{"formula": "Nb2BiS6", "sg": "C2/m", "xc": "ML-r²SCAN+rVV10", "Poisson ratio (ν)": 0.26}
{"formula": "Al2Au3Nb", "sg": "P4/mmm", "xc": "ML-r2SCAN", "Poisson ratio (ν)": 0.38}
{"formula": "ScSrF5", "sg": "P2_1/c", "xc": "ML-r2SCAN", "Poisson ratio (ν)": 0.30}
{"formula": "Cs6TeO6", "sg": "R-3", "xc": "ML-r2SCAN", "Poisson ratio (ν)": 0.34}
{"formula": "Ti2V2Ge", "sg": "I4/mmm", "xc": "ML-r2SCAN", "Poisson ratio (ν)": 0.29}
{"formula": "Ga2Zn2Nb3Ti", "sg": "P2/m", "xc": "ML-r2SCAN", "Poisson ratio (ν)": 0.31}
{"formula": "Al2In5Cd", "sg": "I4/mmm", "xc": "ML-r2SCAN", "Poisson ratio (ν)": 0.43}
{"formula": "Zr3Tm8PTe4", "sg": "R-3m", "xc": "ML-r²SCAN+rVV10", "Poisson ratio (ν)": 0.26}
{"formula": "ClAsO4", "sg": "C2/c", "xc": "ML-r2SCAN", "Poisson ratio (ν)": 0.24}
{"formula": "Ru2AcPN", "sg": "Cmcm", "xc": "ML-r2SCAN", "Poisson ratio (ν)": 0.32}
{"formula": "In2Sc4Ca2Sr4Ba9", "sg": "P-1", "xc": "ML-r2SCAN", "Poisson ratio (ν)": 0.27}
{"formula": "Sc4Sb2OSe", "sg": "P2/m", "xc": "ML-r2SCAN", "Poisson ratio (ν)": 0.27}
{"formula": "In8Cu6Zn", "sg": "R-3", "xc": "ML-r2SCAN", "Poisson ratio (ν)": 0.32}
{"formula": "Bi3AuBa2", "sg": "Pmm2", "xc": "ML-r²SCAN+rVV10", "Poisson ratio (ν)": 0.38}
{"formula": "Rh2AlZnZr4", "sg": "P-6m2", "xc": "ML-r2SCAN", "Poisson ratio (ν)": 0.36}
{"formula": "NiCu3Sr8P4", "sg": "R-3m", "xc": "ML-r²SCAN+rVV10", "Poisson ratio (ν)": 0.27}
{"formula": "GdZr2O5", "sg": "Pbam", "xc": "ML-r²SCAN+U", "Poisson ratio (ν)": 0.31}
{"formula": "Sn4Ir2Fe", "sg": "C2/m", "xc": "ML-r2SCAN", "Poisson ratio (ν)": 0.32}
{"formula": "NiBiAs", "sg": "P4/nmm", "xc": "ML-r2SCAN", "Poisson ratio (ν)": 0.37}
{"formula": "Pr4MgSc8In7", "sg": "P4mm", "xc": "ML-r2SCAN", "Poisson ratio (ν)": 0.27}
{"formula": "Ga5CuCa", "sg": "P4/mmm", "xc": "ML-r2SCAN", "Poisson ratio (ν)": 0.30}
{"formula": "RuRh2O6", "sg": "P4_2/mnm", "xc": "ML-r2SCAN", "Poisson ratio (ν)": 0.33}
{"formula": "PtAg2PdMg4", "sg": "R-3m", "xc": "ML-r2SCAN", "Poisson ratio (ν)": 0.33}
{"formula": "PdLaAg4", "sg": "F-43m", "xc": "ML-r2SCAN", "Poisson ratio (ν)": 0.38}